crystal  space group  functional  remark  result
rubidium chromium oxide (RbCrO2)  P-1, triclinic  ML-r²SCAN+U  without LO-TO splitting  top optical phonon 598 cm-1
CaPb intermetallic  Cmcm, orthorhombic  ML-DFT-LDA  -  estimated band gap 0.00 eV
Sr5CaZn6 intermetallic  Cmmm, orthorhombic  ML-r2SCAN meta-GGA  -  energy of formation -0.17 eV/atom
YNi3/AlGaAs2 (001) Schottky junction  -  ML-r2SCAN meta-GGA  -  interface energy -0.23 J/m²